ML-r²SCAN gives InCu8Ni16Ir18 (space group C2/m) an average interband dielectric loss factor ε″ over the 800–2500 nm band of 81.3. ML-r²SCAN predicts that Sc3GaMn4 (space group R-3m) has an average interband dielectric loss factor ε″ over the 800–2500 nm band of 35.1. ML-r²SCAN predicts that KZr3Sc6Cu2Au12 (space group P4/nmm) has an average interband dielectric loss factor ε″ over the 800–2500 nm band of 33.6. ML-r²SCAN predicts that Zn2Cu12Si2HgPb2 (space group P4/mmm) has an average interband dielectric loss factor ε″ over the 800–2500 nm band of 42.1. ML-r²SCAN gives Ba7Zn5Ag7Ir2 (space group P-42m) an average interband dielectric loss factor ε″ over the 800–2500 nm band of 34.1. ML-r²SCAN predicts that Ni3Pd5Se (space group P3m1) has an average interband dielectric loss factor ε″ over the 800–2500 nm band of 53.3. ML-r²SCAN gives Ca2Pt4AgSb3 (space group P-3m1) an average interband dielectric loss factor ε″ over the 800–2500 nm band of 24.9. ML-r²SCAN predicts that La3Sc2Pt3Al (space group Amm2) has an average interband dielectric loss factor ε″ over the 800–2500 nm band of 39.7. ML-r²SCAN gives Ag2SnRh (space group P4/mmm) an average interband dielectric loss factor ε″ over the 800–2500 nm band of 22.9. ML-r²SCAN gives Ti3AlN (space group C2/m) an average interband dielectric loss factor ε″ over the 800–2500 nm band of 35.5. ML-r²SCAN predicts that Ca5Y2Zr5In3Ag5 (space group P4mm) has an average interband dielectric loss factor ε″ over the 800–2500 nm band of 37.4. ML-r²SCAN gives Mn2CoAg2Se5 (space group C2/c) an average interband dielectric loss factor ε″ over the 800–2500 nm band of 13.3.